Machine-learning estimates, not calculations

A gallium-for-silicon substitution adjacent to a niobium-for-silicon substitution in quartz (silicon(IV) oxide) (P3₂21) was studied in estimated HSE06, where its binding energy (positive if they attract) (Ga_Si(-1) + Nb_Si(-1) → Ga_Si–Nb_Si(-2)) equals -0.74 eV.
Within ML-predicted HSE06, a boron-for-silicon substitution adjacent to a chromium-for-carbon substitution in 4H-carborundum is found to have a binding energy (positive if they attract) (Fermi level at the valence band's top) of 2.24 eV.
Within ML-estimated HSE06, a cadmium-for-hafnium substitution adjacent to a tin-for-hafnium substitution in monoclinic hafnium(IV) oxide (P2₁/c) is found to have a binding energy (positive if they attract) (Cd_Hf(0) + Sn_Hf(0) → Cd_Hf–Sn_Hf(0)) of 0.21 eV.
F on Se's site next to Nb on W's site in 2H-WSe2 (P63/mmc) was studied in ML-HSE06, where its binding energy (positive if they attract) (F_Se(0) + Nb_W(-1) → F_Se–Nb_W(-1)) equals 0.41 eV.
Within ML-estimated HSE06, an aluminum-site vacancy adjacent to iron in an interstitial position in α-aluminum(III) oxide (R3̄c) is found to have a binding energy (positive if they attract) (v_Al(-1) + Fe_i(+2) → v_Al–Fe_i(+1)) of 4.61 eV.
Within ML-predicted HSE06, beryllium in an interstitial position adjacent to oxygen in an interstitial position in wurtzite gallium mononitride (P6₃mc) is found to have a binding energy (positive if they attract) (Fermi level at the valence band's top) of 0.43 eV.
Si on O's site next to a vacancy of O in tetragonal SrTiO3 (I4/mcm) was studied in estimated HSE06, where its binding energy (positive if they attract) (Fermi level at the host's own trapped hole's level) equals -0.04 eV.
Within ML-predicted HSE06, interstitial Be next to interstitial K in wurtzite ZnO (P63mc) is found to have a binding energy (positive if they attract) (between neutral defects) of -0.82 eV.
An yttrium-for-hafnium substitution adjacent to a zinc-for-hafnium substitution in hafnium(IV) silicate (I4₁/amd) was studied in estimated HSE06, where its binding energy (positive if they attract) (between neutral defects) equals 0.69 eV.
A scandium-for-zirconium substitution adjacent to a zirconium-site vacancy in baddeleyite (zirconium(IV) oxide) was studied in ML-HSE06, where its binding energy (positive if they attract) (between neutral defects) equals -0.2 eV.
A germanium-site vacancy adjacent to interstitial oxygen in α-quartz germanium(IV) oxide (P3₁21) was studied in ML-estimated HSE06, where its binding energy (positive if they attract) (Fermi level at the conduction band's bottom) equals -2.16 eV.
A scandium-for-silicon substitution adjacent to a tin-for-silicon substitution in sinoite (disilicon dinitride oxide) was studied in estimated HSE06, where its binding energy (positive if they attract) (Fermi level at the valence band's top) equals 0.35 eV.
A gallium-for-silicon substitution adjacent to hydrogen in an interstitial position in β-trisilicon tetranitride was studied in ML-estimated HSE06, where its binding energy (positive if they attract) (Fermi level at mid-gap) equals 0.97 eV.
A phosphorus-for-oxygen substitution adjacent to vanadium in an interstitial position in C-type scandium sesquioxide was studied in ML-predicted HSE06, where its binding energy (positive if they attract) (P_O(-1) + vanadium_i(-1) → P_O–vanadium_i(-2)) equals 0.49 eV.
As on Ga's site next to interstitial Mn in β-Ga2O3 (C2/m) was studied in ML-predicted HSE06, where its binding energy (positive if they attract) (As_Ga(+2) + Mn_i(+2) → As_Ga–Mn_i(+4)) equals -1.3 eV.
Within surrogate HSE06, a gallium-for-magnesium substitution adjacent to lithium in an interstitial position in magnesium monoxide (Fm3̄m) is found to have a binding energy (positive if they attract) (Fermi level at the valence band's top) of -0.35 eV.
Within estimated HSE06, an arsenic–gallium divacancy in CuAu-I ordered In₀.₅Ga₀.₅As (compositionally ordered alloy) is found to have a binding energy (positive if they attract) (Fermi level at the valence band's top) of 1.61 eV.
A tantalum-for-aluminum substitution adjacent to interstitial nitrogen in wurtzite aluminium nitride (P6₃mc) was studied in ML-predicted HSE06, where its binding energy (positive if they attract) (between neutral defects) equals 3.52 eV.
Within surrogate HSE06, an indium-for-molybdenum substitution adjacent to an oxygen-for-sulfur substitution in 2H-moly disulfide is found to have a binding energy (positive if they attract) (In_Mo(-1) + O_S(0) → In_Mo–O_S(-1)) of 0.36 eV.
A substitutional palladium dopant adjacent to sodium in an interstitial position in elemental silicon-I was studied in ML-predicted HSE06, where its binding energy (positive if they attract) (between neutral defects) equals 0.86 eV.
Within ML-predicted HSE06, a barium-for-silicon substitution adjacent to copper in an interstitial position in zircon-type ZrSiO₄ is found to have a binding energy (positive if they attract) (Fermi level at mid-gap) of 1.36 eV.
Within surrogate HSE06, a sulfur-for-silicon substitution adjacent to an antimony-for-silicon substitution in zinc-blende Si₀.₅Ge₀.₅ (compositionally ordered alloy) is found to have a binding energy (positive if they attract) (S_Si(0) + Sb_Si(+1) + e⁻ → S_Si–Sb_Si(0)) of 0.31 eV.
Within ML-predicted HSE06, a hafnium-for-indium substitution adjacent to copper in an interstitial position in bixbyite diindium trioxide is found to have a binding energy (positive if they attract) (Hf_In(+1) + Cu_i(+2) → Hf_In–Cu_i(+3)) of -0.71 eV.
Si on C's site next to Sn on C's site in C (Fd-3m) was studied in estimated HSE06, where its binding energy (positive if they attract) (Si_C(0) + Sn_C(0) → Si_C–Sn_C(0)) equals -3.18 eV.